Task: estimate the ML-r²SCAN result for BaAg(WO4)2 (space group P-1) (evaluated at temperature T = 300 K).
Answer: median free path (heat carriers) 11.3 nm

Task: estimate the ML-r2SCAN+rVV10 result for Rb2MgSb4O12(0001) (space group R-3).
Answer: estimated gap at face 3.26 eV